The numbers that follow are not calculations or measurements: all are machine-learned estimates of what the specified method would give. Some random noise has been added.

For a complex of Sc occupying one Ge site and an interstitial W atom at nearest-neighbour separation in SiGe, ordered as zinc blende (the real alloy is random), we find the ML-predicted HSE06 pair stabilization energy (energy saved by combining two neutral defects into a neutral complex) to be about 2.1 eV.
The value we adopt for the ML-predicted r2SCAN segregation energy (negative when the best interface site is more stable than a site inside the semiconductor) of the Pt5Ga3/Si(001) interface with Al occupying one Si site (remark: an idealized interface) is -1.8 eV.
For the trap binding energy (last interstitial only, all species neutral, positive if trapped) for one W atom in an interstitial position bound to the vacancy-centred Se3V cluster in Ge, the ML-predicted HSE06 value is about 2.1 eV.
Note that the ML-predicted HSE06 defect-pair binding energy for the Mg_Si substitutional defect paired with a single Be atom replacing Ge at nearest-neighbour distance in SiGe, ordered as zinc blende (the real alloy is random) (remark: all defects neutral) is 1.0 eV.
The ML-predicted HSE06 number for the neutral binding energy (referenced to the two isolated neutral defects, positive if pairing is favoured) of an interstitial Pt atom paired with the Ti_N substitutional defect at nearest-neighbour distance in Si2N2O is 6.3 eV.
With ML-predicted HSE06, the cumulative binding energy for a monovacancy with one C and three In substituted in its first shell in Si (Fd-3m) (remark: all defects neutral) is about 5.4 eV.
